Approximate values from a learned model for known or invented materials (not calculations).

We ran ML-r²SCAN+rVV10 on a neutral S vacancy in BiLa3S6 (R-3m) (S-rich) and found that its defect formation energy is 2.80 eV.
When Co2Pd4As3 (Cmmm) is calculated with ML-r2SCAN, the bulk modulus is 155 GPa.
When N incorporated on the O sublattice (NO) in tetragonal TiMg₂O₄ is calculated with ML-r²SCAN with HSE06 band edges (remark: further charges may be stable), the transition level above valence band (0/-1) is 2.07 eV.
We ran ML-r2SCAN on AgMoO₆As (P2₁/c, no. 14) and found that its shear modulus is 25.0 GPa.
When P-3m1 Sm2O2Se(01-11) on P21/c ZnAs2(100) is calculated with ML-r²SCAN+rVV10 (remark: this method failed a lab check), the work of separation is 0.53 J/m².
We ran ML-r²SCAN with HSE06's shift on amorphous B63Nb24P13 oxide (remark: a learned potential made the glass; this method failed a lab check) and found that its predicted Tauc gap is 4.58 eV.
When Br on Se's site in PtSnSe (Pca21) (in the growth that favours it most) is calculated with ML-r²SCAN with HSE06 band edges (remark: further charges may be stable), the formation energy with Fermi level in mid gap is 0.62 eV.
When a-Si₂₇.₇Mg₅.₃Sc₂.₅O₆₄.₅ is calculated with ML-r2SCAN (remark: a learned potential made the glass), the predicted gap with tail states is 4.43 eV.